* tetragonal Cr3Hf5MnSn2V2 (I4/mcm, no. 140): ML-r2SCAN elastic shear modulus 66 GPa